CaLa2Mg2Zn24 (I4mm); ML-r2SCAN meta-GGA; compression modulus: 79 GPa